Machine-learning estimates, not calculations

Within estimated r2SCAN+rVV10, I41md NbP(103) on Fm-3m Al(100) is found to have an interfacial work of separation of 2.23 J m⁻².
Cmcm CrB(111) on Fm-3m NiSi2(110) was studied in estimated r2SCAN+rVV10, where its interfacial work of separation equals 3.07 J m⁻².